Machine-learning estimates, not calculations

We ran estimated r²SCAN+rVV10 on Mg(0001) on N-ended TaN(11−21) (ε-TaN structure) (remark: this method has passed no lab check, and failed one on pairs that react) and found that its work of separation is 2.22 J/m². When R-3c Ga2O3(10-11) on P41212 TeO2(100) is calculated with estimated r²SCAN+rVV10, the work of separation is 0.74 J/m². We ran estimated r²SCAN+rVV10 on Bi(0001) deposited on Nb₂C(0001) (remark: this method has passed no lab check, and failed one on pairs that react) and found that its work of separation is 2.14 J/m². When P42/mnm NiF2(100) on Pbca HfO2(001) is calculated with estimated r²SCAN+rVV10, the work of separation is 1.74 J/m². When Cd(0001) deposited on TiSi(110) is calculated with estimated r²SCAN+rVV10 (remark: this method has passed no lab check, and failed one on pairs that react), the work of separation is 1.43 J/m². We ran estimated r²SCAN+rVV10 on Pm-3m ScPt(111) on Pm-3m HfIr3(110) and found that its work of separation is 4.84 J/m². We ran estimated r²SCAN+rVV10 on Im-3m V(100) on R-3m BaGeF6(11-20) (remark: this method failed a lab check: work of separation) and found that its work of separation is 0.96 J/m². We ran estimated r²SCAN+rVV10 on a rhombohedral La₄Ti₃O₁₂(011̄2)/cubic Be₂C(111) junction and found that its work of separation is 1.31 J/m². When an orthorhombic Pd₇Se₄(010)/hexagonal Ti₂GaN(0001) junction is calculated with estimated r²SCAN+rVV10, the work of separation is 4.18 J/m². We ran estimated r²SCAN+rVV10 on a cubic Bi₂Sn₂O₇(110)/cubic Na₃OCl(110) junction and found that its work of separation is 1.07 J/m². We ran estimated r²SCAN+rVV10 on a rhombohedral Pt₃Te₄(0001)/trigonal InSiTe₃(0001) junction (remark: this method failed a lab check: work of separation) and found that its work of separation is 0.45 J/m². We ran estimated r²SCAN+rVV10 on Tl(0001) on HfO2(001) (baddeleyite structure) (remark: this method failed a lab check: a work of adhesion's change between two substrates) and found that its work of separation is 0.56 J/m². When P6/mmm ZrB2(0001) on Pm-3m SrMg(100) is calculated with estimated r²SCAN+rVV10, the work of separation is 3.38 J/m². We ran estimated r²SCAN+rVV10 on P6/mmm ScB2(0001) on R-3 Y6WO12(11-20) (remark: this method failed a lab check: work of separation) and found that its work of separation is 1.59 J/m². We ran estimated r²SCAN+rVV10 on a cubic Cu₃Au(110)/tetragonal SnO₂(100) junction (remark: this method failed a lab check: work of separation) and found that its work of separation is 1.34 J/m². When a cubic NaBr(110)/cubic KTaO₃(100) junction is calculated with estimated r²SCAN+rVV10, the work of separation is 0.38 J/m². When Pm-3m ThRh3(111) on Cmcm V2B3(010) is calculated with estimated r²SCAN+rVV10, the work of separation is 4.33 J/m². We ran estimated r²SCAN+rVV10 on a tetragonal CuMnAs(001)/TaN(101̄1) (P6̄2m) junction and found that its work of separation is 2.71 J/m². We ran estimated r²SCAN+rVV10 on a hexagonal VB₂(101̄1)/cubic V(100) junction and found that its work of separation is 4.38 J/m². When an orthorhombic Pd₇Se₄(110)/cubic Cu(100) junction is calculated with estimated r²SCAN+rVV10, the work of separation is 2.62 J/m². We ran estimated r²SCAN+rVV10 on Al(001) deposited on CaF₂(110) (remark: this method failed a lab check: a work of adhesion's change between two substrates) and found that its work of separation is 0.4 J/m². We ran estimated r²SCAN+rVV10 on a monoclinic MoO₂(100)/tetragonal TaAs(001) junction and found that its work of separation is 3.2 J/m². When a trigonal CaMg₂Sb₂(0001)/cubic CdTe(111)B junction is calculated with estimated r²SCAN+rVV10, the work of separation is 0.86 J/m². When a hexagonal NiSb(101̄1)/monoclinic ZrTe₃(001) junction is calculated with estimated r²SCAN+rVV10, the work of separation is 1.39 J/m².